ML-DFT-r2SCAN gives the (001) surface of Li2CuAl4Si2 (space group I4/mmm) a work function φ of 3.03 eV.